# Predictions of a model fitted to DFT for possibly hypothetical materials (not simulated directly)

[ML-r2SCAN meta-GGA] intermetallic TiNb4Gd in #2: plasma frequency = 3.47 eV
[ML-r2SCAN meta-GGA] BaPtIn2 in Cmcm: plasma frequency = 3.82 eV
[ML-r2SCAN meta-GGA] VB2 (vanadium boride) in #166: plasma frequency = 5.64 eV
[ML-r2SCAN meta-GGA] intermetallic Y2CoRu2 in #64: plasma frequency = 2.88 eV
[ML-r2SCAN meta-GGA] CuZnF2 in Cmcm: plasma frequency = 3.75 eV
[ML-r2SCAN meta-GGA] Zr3Ni2Ru in P4/mmm: plasma frequency = 4.41 eV
[ML-r2SCAN meta-GGA] Zn3Sr2GeSb4 in #115: plasma frequency = 4.91 eV
[ML-r2SCAN meta-GGA] BaRh5P2 (barium rhodium phosphide) in #71: plasma frequency = 3.56 eV
[ML-r2SCAN meta-GGA] Ba6MgGa2 in Immm: plasma frequency = 1.36 eV
[ML-r2SCAN meta-GGA] intermetallic Co4RuAl5 in #123: plasma frequency = 3.83 eV
[ML-r2SCAN meta-GGA] Cu4As4Se8S in #65: plasma frequency = 1.35 eV
[ML-r2SCAN meta-GGA] intermetallic CaZn3In2Rh4 in #149: plasma frequency = 3.86 eV
[ML-r2SCAN meta-GGA] Ni4ZnN (nickel zinc nitride) in #15: plasma frequency = 2.84 eV
[ML-r2SCAN meta-GGA] intermetallic Zn4Cr2Ir12Rh15 in #139: plasma frequency = 4.33 eV
[ML-r2SCAN meta-GGA] Au2CuCdTlTm2 in #148: plasma frequency = 3.53 eV
[ML-r2SCAN meta-GGA] intermetallic Y3IrAg2 in #65: plasma frequency = 4.32 eV